1. NdMg$_{22}$Sc$_{2}$Zn$_{2}$ (C2/m): ML-r2SCAN compression modulus 44 GPa